ML-r2SCAN gives AgZn<sub>3</sub>InS<sub>5</sub> (silver zinc indium sulfide) (P1) a static dielectric constant of 9.0.

ML-r2SCAN gives MgAu<sub>6</sub>Ga intermetallic (P4/mmm) a modulus of rigidity (G) of 17.4 GPa.